Machine-learning estimates, not calculations

Crystal & Functional & Remark & Separation work [J m-2] \\
\hline
orthorhombic TiSi(001) on top of orthorhombic Zr3AlN(010) & estimated r²SCAN+rVV10 & - & 3.04 \\
rhombohedral Zr3O(10-11) on top of hexagonal CdSe(11-20) & estimated r²SCAN+rVV10 & this method failed a lab check: work of separation & 1.98 \\
orthorhombic Co2Si(001) on top of monoclinic Cu6Sn5(100) & estimated r²SCAN+rVV10 & - & 2.79 \\
Cmcm NbB(001) on Pnma SnSe(100) & estimated r²SCAN+rVV10 & this method failed a lab check: work of separation & 1.74 \\
monoclinic ZrS3(001) on top of orthorhombic Ca2SiO4(010) & estimated r²SCAN+rVV10 & - & 0.36 \\
tetragonal Fe2B(001) on top of orthorhombic Cr3C(011) & estimated r²SCAN+rVV10 & - & 5.15 \\
P63/mcm Hf5Si3(10-10) on P21/m ZrTe3(10-1) & estimated r²SCAN+rVV10 & - & 2.52 \\
cubic NdCd(110) on top of rhombohedral BiFeO3(11-20) & estimated r²SCAN+rVV10 & this method failed a lab check: work of separation & 3.51 \\
cubic HfN(100) on top of cubic AuZn(100) & estimated r²SCAN+rVV10 & - & 2.43 \\
hexagonal Hf(10-10) on top of hexagonal ScTe(10-13) & estimated r²SCAN+rVV10 & - & 2.26 \\
hexagonal MoP(10-10) on top of hexagonal Zn(0001) & estimated r²SCAN+rVV10 & - & 1.42 \\
I4/mmm Tb2O2Te(102) on Pnma Ba3GeO(010) & estimated r²SCAN+rVV10 & - & 1.04 \\